Estimated by a model fitted to DFT

| crystal | system | theory | binding energy in the neutral charge state [eV] |
|---|---|---|---|
| silicon | interstitial Na beside interstitial Fe | ML-predicted HSE06 | 0.15 |